Estimates from a network trained on simulations for known or invented materials (not first-principles results)

1. As1 Ga1 Si2 in I$\bar{4}$2d: ML-r²SCAN+rVV10 estimated band gap 0.90 eV
2. Ir1 La8 Ni4 O24 Ti3 in C2/c: ML-r²SCAN+U estimated band gap 0.55 eV
3. Li1 Pb1 Pt1 Sn1 in Cmm2: ML-DFT (r2SCAN) estimated band gap 0.00 eV
4. BaNi2P2 in Fddd: ML-DFT-PBEsol estimated band gap 0.00 eV
5. ordered Ge$_{0.875}$Si$_{0.125}$O$_2$ in P$\bar{4}$2m: ML-DFT (r2SCAN) estimated band gap 3.26 eV
6. MgZr4Zn3 in P4/mmm: ML-DFT (r2SCAN) estimated band gap 0.00 eV
7. LaB2Mo6Ir2Rh in P1: ML-DFT (r2SCAN) estimated band gap 0.00 eV
8. As3 Bi3 Y8 in C2: ML-r²SCAN+rVV10 estimated band gap 0.00 eV
9. La1 Pt2 in P6$_3$/mmc: ML-DFT (r2SCAN) estimated band gap 0.00 eV
10. Ag1 K1 Na1 S4 Sb1 in I$\bar{4}$: ML-r²SCAN+rVV10 estimated band gap 1.41 eV
11. Ag1 Ir1 Pd1 S4 in Imma: ML-DFT (r2SCAN) estimated band gap 0.04 eV
12. As6 Cu1 in Cmcm: ML-DFT (r2SCAN) estimated band gap 0.00 eV
13. B1 Cr8 Ge7 Rh14 in P$\bar{6}$c2: ML-DFT (r2SCAN) estimated band gap 0.00 eV
14. BaPd4Cu in P-6m2: ML-DFT (r2SCAN) estimated band gap 0.00 eV
15. Ir1 Mn3 Zn2 in P6$_3$/mmc: ML-DFT (r2SCAN) estimated band gap 0.00 eV
16. Cs2 Si1 Te4 in P4$_3$22: ML-r²SCAN+rVV10 estimated band gap 1.53 eV